Estimates for ideal, clean interfaces

Within ML-r2SCAN+rVV10, ZrRu(111) (Pm-3m) deposited on PdTe(10-10) (P6₃/mmc) is found to have a separation work of 2.98 J/m2.